At the ML-HSE06 + spin-orbit coupling level, Al0.6875Ga0.3125Sb0.75P0.25/Zn0.625Cd0.375S0.125Se0.875 on InP(001) (remark: this method failed a lab check) shows a valence band lineup (Al₀.₆₈₇₅Ga₀.₃₁₂₅Sb₀.₇₅P₀.₂₅ measured from Zn₀.₆₂₅Cd₀.₃₇₅S₀.₁₂₅Se₀.₈₇₅) of 1.19 eV. According to ML-r2SCAN meta-GGA, a neutral Mg vacancy in La3Mg2Co3In (Amm2) (Mg-rich) has a defect formation enthalpy ΔH_f of 1.13 eV. At the ML-GGA-PBEsol level, Ni₄Co₃Ga₈Mg₂Y₄ (#194) shows a bulk modulus of 111 GPa. At the ML-r2SCAN+rVV10 with HSE06 band edges level, Si(110) [Fd3̄m]/Fe₂S₃(0001) [R3̄c], coincidence cell 2 shows a valence band lineup (Si measured from Fe₂S₃) of 0.31 eV. At the ML-r2SCAN+rVV10 with HSE06 band edges level, the NaCl(001)–Ir(001) interface shows a Schottky barrier Φ_n of 3.17 eV. According to ML-r2SCAN meta-GGA, an In₄RuBa₁₂(110) slab (#229) has a surface energy γ of 0.37 J m⁻². At the ML model of the study of a defect (r2SCAN, against HSE06's band edges) level, a vanadium substitutional on Ca in Al₅Ca₃NaSiO₁₃ (#1) (remark: further charges may be stable) shows a defect formation energy (DFE) with E_F at the center of the band gap, under defect-favoring growth conditions of 0.89 eV. At the ML-r2SCAN and r2SCAN+rVV10 level, BiOBr (#139) shows a static k value of 35.5. According to ML-r2SCAN meta-GGA, the (100) surface of ZnSnS2 (I4) has an ionisation energy of 5.38 eV. At the ML-r2SCAN+rVV10 level, SnS₂ monolayer supported on Ta(110) shows an unrelaxed interfacial cleavage energy of 8.39 J m⁻². According to ML-HSE06 + spin-orbit coupling, Zn0.75Cd0.25Te/Al0.5625Ga0.4375Sb on Hg0.6875Cd0.3125Se(001) (remark: this method failed a lab check) has a valence band lineup (Zn₀.₇₅Cd₀.₂₅Te measured from Al₀.₅₆₂₅Ga₀.₄₃₇₅Sb) of -0.50 eV. At the ML-r2SCAN meta-GGA level, a Pd₃Ag(110) slab (#221) shows a work function φ of 4.81 eV. According to ML-r2SCAN meta-GGA, amorphous Nb/Si-doped ZrO₂ (12 cation % Nb and 8 cation % Si) (remark: a learned potential made the glass) has a DC dielectric constant of 22.0. According to ML-r2SCAN meta-GGA, a neutral O vacancy in Hf₅Si₄Pb₆O₃₀ (#64) (O-rich regime) has a defect formation enthalpy ΔH_f of 1.63 eV. At the ML-r2SCAN with HSE06 band edges level, TiC on Ge(110) (remark: this method failed a lab check) shows a Schottky barrier Φ_n of 0.46 eV. At the ML-r2SCAN+rVV10 with HSE06 band edges level, the KTaO₃(110)–V(110) interface shows a Schottky barrier Φ_n of -0.35 eV. According to ML-r2SCAN meta-GGA, (Ta,Sc)O_x-inserted amorphous SiO₂/HfO₂ (inserted cations: 75% Ta, 25% Sc) (remark: a learned potential made the glass; this method failed a lab check; the HfO2 is largely crystalline) has a ΔVt of -0.119 V. At the ML-r2SCAN+U+rVV10 level, the (101) surface of Cu2Pa4O11 (C2221) shows a surface energy γ of 1.06 J m⁻². At the ML-HSE06 hybrid DFT level, an Os₂CaO₆(21̄1̄2) slab (#162) (from the bulk band edges) shows an ionisation energy of 6.79 eV. According to ML-r2SCAN meta-GGA, the indium–nitrogen anti-site defect pair in InN (#225) (charge: 0) has an energy cost of swapping two nearby atoms of 9.22 eV. According to ML-r2SCAN with HSE06 band edges, a N substitutional on O in CuAg₂AsO₄ (#1) (remark: further charges may be stable) has a (0/−1) CTL above the VBM of 0.81 eV. At the ML-r2SCAN with HSE06's shift level, amorphous Zr/Al-doped SiO₂ (16 cation % Zr and 4 cation % Al) (remark: a learned potential made the glass; this method failed a lab check) shows an estimated Tauc-plot optical bandgap of 6.05 eV. At the ML-r2SCAN with HSE06 band edges level, an Au vacancy in AuCs₃O₂ (#14) (remark: further charges may be stable) shows a (+1/0) CTL above the VBM of 0.58 eV. According to ML-r2SCAN+rVV10, amorphous Si52B20Sr14La14 oxynitride with 18% N (remark: a learned potential made the glass) has an energy of formation of -2.72 eV/atom. According to ML-r2SCAN meta-GGA, LaYLi₂S₄ (#121) has a formation energy of -2.09 eV/atom. According to ML-r2SCAN meta-GGA, a Ti₁₅CrS₃₂(101̄7) slab (#166) has a work function φ of 5.89 eV. At the ML-r2SCAN meta-GGA level, amorphous zirconium-tungsten-nickel (50 at.% Zr, 34 at.% W and 16 at.% Ni) (remark: a learned potential made the glass) shows a density ρ of 10.51 g/cm^3. At the ML-r2SCAN meta-GGA level, Ba3Ca4Gd3Lu3NiSe12 (R3) shows an elastic shear modulus of 33.6 GPa. According to ML-r2SCAN meta-GGA, K4Fe2CuBiPd2Se8 (P212121) (remark: without LO-TO splitting) has a highest optical phonon frequency at Γ of 289 cm^-1. According to ML-r2SCAN+D4, a neutral Te vacancy in GeTePbSe (#176) (Te-rich regime) has a defect formation enthalpy ΔH_f of 1.86 eV. At the ML-r2SCAN with HSE06 band edges level, As on Sn's site in MgSnAs2 (I-42d) (in the growth that favours it most) (remark: further charges may be stable) shows a midgap formation energy of 1.05 eV. According to ML-r2SCAN+U, Cu₄O₉Ta₂ (#62) has a formation energy of -1.88 eV/atom.